Calculated results with some random noise added

At the approximate HSE06 level, the 1NN complex of Nb at a site normally held by Hf with one Zr atom in place of a host Hf atom in monoclinic HfO2 in P21/c shows a pair binding energy (Nb_Hf(-1) + Zr_Hf(0) → Nb_Hf–Zr_Hf(-1)) of -0.02 eV.
According to approximate HSE06, Fe substituting for Ga immediately neighbouring substitutional Li on the Ga site in beta-Ga2O3 has a neutral-state association energy of -0.04 eV.
At the approximate HSE06 level, Sc substituting for Hf and the Y_Zr substitutional defect on neighbouring sites in HfZrO4 in Pc (an ordered alloy) (remark: the host may rearrange around Sc_Hf–Y_Zr(+2); the host may rearrange around Sc_Hf(+1); the host may rearrange around Y_Zr(+1)) shows an energy lowering upon pairing, Sc_Hf(+1) + Y_Zr(+1) → Sc_Hf–Y_Zr(+2) of 0.8 eV.
At the approximate HSE06 level, a complex of a Ge atom occupying a Si site and a Cr_i interstitial in silicon shows a binding energy (attraction positive) for Ge_Si(0) + Cr_i(+1) → Ge_Si–Cr_i(+1) of 0.27 eV.
At the approximate HSE06 level, a complex of one P atom in place of a host C atom and a single O atom replacing C at nearest-neighbour separation in diamond (C) shows an energy gain upon O_C(+1) + P_C(+1) → O_C–P_C(+2) of -0.52 eV.
According to approximate HSE06, the Zr_Sc-H_i complex in cubic Sc2O3 has a binding energy with the Fermi level at mid-gap of -0.38 eV.
According to approximate HSE06, C on O's site next to Zr on Al's site in sapphire (Al2O3) (remark: C_O–Zr_Al(+7) has rearranged away from the named sites; C_O–Zr_Al(+7) may not be converged; the host may rearrange around C_O–Zr_Al(+7); C_O(+6) may not be converged) has a binding energy for E_F pinned at the valence band's top of -2.52 eV.
According to approximate HSE06, a complex of substitutional In on the Cd sublattice and a Na_Cd substitution in zinc-blende CdTe has a E_B (neutral) of 2.24 eV.
At the approximate HSE06 level, B on Ga's site next to a vacancy of Ga in wurtzite GaN (remark: B_Ga–v_Ga can rearrange into a lower defect) shows a neutral complex dissociation energy of 0.23 eV.
According to approximate HSE06, a complex of a vacancy on the Zn site and a vacant Zn site in zinc-blende ZnS in F-43m (remark: v_Zn–v_Zn(+1) can rearrange into a lower defect; the host may rearrange around v_Zn–v_Zn(+1); v_Zn–v_Zn can rearrange into a lower defect; the host may rearrange around v_Zn(+1)) has a binding energy associated with v_Zn(0) + v_Zn(+1) → v_Zn–v_Zn(+1) of 1.65 eV.
According to approximate HSE06, a single Ge atom replacing Al next to the O_N substitutional defect in wurtzite AlN has a complex binding energy with E_F at the conduction band's bottom of 1.83 eV.
According to approximate HSE06, B at a site normally held by Si next to As at a site normally held by Si in SiGe, ordered as zinc blende (the real alloy is random) (remark: As_Si–B_Si(0) can rearrange into a lower defect; B_Si(-1) can rearrange into a lower defect) has a binding energy for all-neutral constituents of 1.86 eV.
At the approximate HSE06 level, the V_O-V_O complex in wurtzite BeO shows a binding energy for all-neutral constituents of 0.04 eV.
According to approximate HSE06, a nearest-neighbor pair of substitutional C on the Si sublattice and C at a Si site in beta-Si3N4 in P63/m has a binding energy associated with C_Si(0) + C_Si(0) → C_Si–C_Si(0) of -0.64 eV.
At the approximate HSE06 level, an As atom occupying a Ga site paired with a Ga_As substitution in ZB GaAs shows a binding energy associated with As_Ga(+1) + Ga_As(-1) → As_Ga–Ga_As(0) of 1.84 eV.
At the approximate HSE06 level, the nearest-neighbour configuration of Ge at a site normally held by Si and the V_O defect in α-quartz SiO2 shows a binding energy (positive if they attract) (Ge_Si(0) + v_O(0) → Ge_Si–v_O(0)) of 0.84 eV.